All results below come from a machine-learned surrogate that estimates what the named method would give; none is a calculation or measurement. Some random noise has been added.

In ML-predicted HSE06, the binding energy of the complex (positive if bound) for neutral pair from neutral constituents associated with Nb on Ga's site next to Re on Ga's site in zinc-blende GaP (F-43m) is 0.9 eV.
Note on a complex of carbon at a substitutional site and the lithium interstitial in α-germanium: association energy (neutral defects, positive if bound) with ML-predicted HSE06 is about 0.4 eV.
The ML-predicted HSE06 prediction for the capture energy (drop in energy on adding one neutral interstitial to the neutral cluster) of the defect in diamond cubic silicon (Fd-3m) made by adding one Li atom in an interstitial position to the dopant-decorated vacancy Zn3V is 1.72 eV.
ML-predicted HSE06 predicts the binding energy (positive if they attract) (between neutral defects) for a pair made of a substitutional Bi impurity at the O site and a substitutional Sc impurity at the Ce site in ceria (CeO2) (Fm-3m) to be about 1.6 eV.
Note on the Se_Si substitutional defect at the Ru$_{2}$Si/SiGe(110) interface (remark: an idealized interface): interfacial segregation energy with ML-predicted r²SCAN is -2.3 eV.
